According to ML-r2SCAN+rVV10, an orthorhombic TaBa3As3Se(0 0 1) slab (space group Pnma) has an ionization potential of 3.52 eV.